Neural-network predictions for possibly hypothetical materials.

quartz-structured GeO<sub>2</sub>(0001) with a Sn(100) overlayer
functional: ML-r2SCAN+rVV10 with HSE06 band edges
electron barrier height: 0.28 eV

BaMn<sub>3</sub>(BO<sub>3</sub>)<sub>4</sub> in R32, rhombohedral
functional: ML-r2SCAN+U
ΔH<sub>f</sub>: -2.48 eV/atom

Cs<sub>4</sub>OI<sub>2</sub> in I4/mmm, tetragonal
functional: ML-HSE06
estimated band-gap energy: 2.02 eV

YLaSe<sub>3</sub>(021) in Cmcm, orthorhombic
functional: ML-r2SCAN
E<sub>surf</sub>: 0.55 J m⁻²

Li<sub>2</sub>Ca<sub>3</sub>Be<sub>2</sub>P<sub>4</sub> in C2/m, monoclinic
functional: ML-r2SCAN+rVV10
ΔH<sub>f</sub>: -1.05 eV/atom

P63/mmc Ti2AlN(0001) on Pnnm NiSb2(010)
functional: ML-r2SCAN+rVV10
remark: this method failed a lab check
interface separation energy: 3.05 J m⁻²

HfFeAl(010) in Cmcm, orthorhombic
functional: ML-r2SCAN
vacuum work function: 4.04 eV

LaSc<sub>3</sub>TaCN<sub>4</sub> in C2/m, monoclinic
functional: ML-r2SCAN
ΔH<sub>f</sub>: -1.62 eV/atom

Na<sub>4</sub>SnO<sub>4</sub> in Cmcm, orthorhombic, tin-site vacancy
functional: ML-r2SCAN with HSE06 band edges
remark: further charges may be stable
transition level ε(+/0) measured from the VBM: 1.64 eV

La2Co2Ag in P4/mbm
functional: ML-r2SCAN
ΔH<sub>f</sub>: 0.00 eV/atom

P6<sub>3</sub>/mmc Ru(0001) with an I4/mcm CuAl<sub>2</sub>(211) overlayer, fit 2
functional: ML-r2SCAN+rVV10
remark: this method failed a lab check
interface separation energy: 4.33 J m⁻²

Zn(0001) on CaTiO3(100) (orthorhombic perovskite structure)
functional: ML-r2SCAN+rVV10
remark: this method failed a lab check
work of interfacial separation per unit area: 0.64 J m⁻²